Au3 Be3 Ga1 O11 Zn2 [Cmc2_1], Ga_Au + Au_Ga antisite pair, charge: 0 / ML-r²SCAN / swap energy ΔE_swap for two nearby atoms 0.87 eV
GaPd5P [P4/mmm], Ga and Pd on each other's sites, charge: 0 / ML-r²SCAN / swap energy ΔE_swap for two nearby atoms 2.18 eV
N8 Ti3 W5 [R-3m], Ti_W + W_Ti antisite pair, charge: 0 / ML-r²SCAN / swap energy ΔE_swap for two nearby atoms -0.39 eV
Cu2 S6 Te1 V3 [Pm], Cu_Te + Te_Cu antisite pair, charge: 0 / ML-r²SCAN / swap energy ΔE_swap for two nearby atoms 1.63 eV
yttrium oxyfluoride [P4/nmm], F_O + O_F antisite pair, charge: 0 / ML-r²SCAN / swap energy ΔE_swap for two nearby atoms 0.37 eV
C12H12NO2P [P21], P and H on each other's sites, charge: 0 / ML-r²SCAN / swap energy ΔE_swap for two nearby atoms 1.99 eV
Be3Zn3P4 [Pm], Be and Zn on each other's sites, charge: 0 / ML-r²SCAN / swap energy ΔE_swap for two nearby atoms -0.08 eV
As4 Ga3 In1 [P-43m], As_Ga + Ga_As antisite pair, charge: 0 / ML-r2SCAN+rVV10 / swap energy ΔE_swap for two nearby atoms 2.35 eV